Machine-learning estimates, not calculations

strontium titanium oxide (SrTiO3) in No. 140, Ge interstitial migration, tetragonal, q = 0; estimated r2SCAN; migration barrier: 1.13 eV
scandium(III) oxide (Sc2O3) in No. 206, S–vacancy pair moving on the O sublattice, bixbyite, q = 0; ML-predicted HSE06; migration barrier: 3.13 eV
4H-carborundum, complex formed by the Si vacancy and P incorporated on the C sublattice; ML-HSE06 (remark: shallow levels aren't counted); (0/-1) defect level above the top of the valence band: 1.74 eV
cubic Y2O3 in Ia-3, Si on Y's site next to interstitial Fe; estimated HSE06; Eb (> 0 is attractive) for (Si_Y–Fe_i)^{••} from Si_Y^{•} + Fe_i^{•}: 0.56 eV